## lanthanum bismuth selenide La3Bi2Se [Immm]
ML-r2SCAN+rVV10 results
bulk modulus B0: 59 GPa

## magnesium indium silicide MgInSi [P-3m1], (0001) slab
ML-r2SCAN results
E_surf: 0.44 J/m²

## Ti [P63/mmc], single zirconium impurity atom
ML-r2SCAN results
solution energy referenced to the solute's elemental chemical potential: 0.32 eV

## Cr3Nb on amorphous Al2O3
ML-r2SCAN results
remark: a learned potential made the glass
unrelaxed Wad: 2.61 J/m²

## Cs2O3 [Fdd2]
ML-r2SCAN results
electronic contribution to the dielectric constant from r2SCAN: 2.92

## In0.0625Al0.25Ga0.6875As/AlP heterojunction, strained to GaAs (110)
ML-HSE06+SOC results
remark: this method failed a lab check
conduction band offset ΔEc (positive if lower in In0.0625Al0.25Ga0.6875As): -0.35 eV

## Cs-Pb-Sn compound Cs2PbSn [P-42c], temperature: 300
ML-r2SCAN results
r2SCAN-BTE orientationally averaged lattice thermal conductivity at 300 K in the isotopically pure limit: 0.240 W/m-K

## thulium tantalum nitride TmTa3N6 [P21/m]
ML-HSE06 results
high-frequency dielectric constant ε∞: 10.3